Estimates for ideal, clean interfaces

1. CoGa(110)/titanium monoxide (001) stack: ML-r2SCAN+rVV10 work per unit area to separate the interface into two free surfaces 2.4 J/m2
2. Ta₂Se₃(101̄)/lanthanum antimonide (100) stack: ML-r2SCAN+rVV10 work per unit area to separate the interface into two free surfaces 0.6 J/m2
3. Pm-3m NbRh3(100) on Fddd Sc2S3(001): ML-r2SCAN+rVV10 (remark: this method failed a lab check: work of separation) work per unit area to separate the interface into two free surfaces 1.9 J/m2
4. Nb₄AlC₃(0001)/TaRu(101) stack: ML-r2SCAN+rVV10 work per unit area to separate the interface into two free surfaces 4.7 J/m2
5. niobium pentoxide (110) covered by platinum(001): ML-r2SCAN+rVV10 (remark: this method failed a lab check: a work of adhesion's change between two substrates) reversible work per unit area to separate the interface into two free surfaces 1.1 J/m2
6. neodymium metaborate (101̄)/dysprosium chloride (010) stack: ML-r2SCAN+rVV10 work per unit area to separate the interface into two free surfaces 0.4 J/m2
7. yttrium indium oxide (101̄0)/ruthenium diarsenide (101) stack: ML-r2SCAN+rVV10 work per unit area to separate the interface into two free surfaces 1.5 J/m2
8. YGe(001)/Ta₆S(100) stack: ML-r2SCAN+rVV10 work per unit area to separate the interface into two free surfaces 2.3 J/m2
9. P21/c MoO2(010) on P4/nmm LaCuOS(001): ML-r2SCAN+rVV10 (remark: this method failed a lab check: work of separation) work per unit area to separate the interface into two free surfaces 0.9 J/m2
10. Pm-3m NdCd(100) on Fm-3m RbBr(100): ML-r2SCAN+rVV10 (remark: this method failed a lab check: work of separation) work per unit area to separate the interface into two free surfaces 0.4 J/m2
11. copper(I) sulfide (102)/thorium dioxide (111) stack: ML-r2SCAN+rVV10 work per unit area to separate the interface into two free surfaces 0.9 J/m2
12. LuMg(110)/nickel diantimonide (010) stack: ML-r2SCAN+rVV10 work per unit area to separate the interface into two free surfaces 2.5 J/m2
13. technetium(101̄0)/iron(100) stack: ML-r2SCAN+rVV10 work per unit area to separate the interface into two free surfaces 4.8 J/m2
14. SrGa₄(112)/lead sulfide (100) stack: ML-r2SCAN+rVV10 (remark: this method failed a lab check: work of separation) work per unit area to separate the interface into two free surfaces 0.8 J/m2
15. I4/mcm Co2B(211) on Im-3m V(110): ML-r2SCAN+rVV10 work per unit area to separate the interface into two free surfaces 5.8 J/m2
16. LaZn(111)/niobium carbide (100) stack: ML-r2SCAN+rVV10 work per unit area to separate the interface into two free surfaces 2.1 J/m2
17. Pm-3m RuAl(111) on P63/mmc MoS2(0001): ML-r2SCAN+rVV10 (remark: this method failed a lab check: work of separation) work per unit area to separate the interface into two free surfaces 1.7 J/m2
18. yttrium monoselenide (100)/ScRh₃(110) stack: ML-r2SCAN+rVV10 work per unit area to separate the interface into two free surfaces 2.6 J/m2
19. CsHgF₃(100)/iron monosilicide (100) stack: ML-r2SCAN+rVV10 work per unit area to separate the interface into two free surfaces 1.9 J/m2
20. zirconium monotelluride (112̄0)/MgAl₂Se₄(0001) stack: ML-r2SCAN+rVV10 (remark: this method failed a lab check: work of separation) work per unit area to separate the interface into two free surfaces 0.3 J/m2
21. palladium(110)/calcium fluoride (110) stack: ML-r2SCAN+rVV10 (remark: this method failed a lab check: work of separation) work per unit area to separate the interface into two free surfaces 0.9 J/m2
22. nickel antimonide (101̄1)/silver chloride (100) stack: ML-r2SCAN+rVV10 (remark: this method failed a lab check: work of separation) work per unit area to separate the interface into two free surfaces 1.3 J/m2
23. Pm-3n V3Sb(111) on Fm-3m CaF2(111): ML-r2SCAN+rVV10 (remark: this method failed a lab check: work of separation) work per unit area to separate the interface into two free surfaces 1.5 J/m2
24. Fddd RuAl2(111) on R-3m KErTe2(10-14): ML-r2SCAN+rVV10 work per unit area to separate the interface into two free surfaces 0.9 J/m2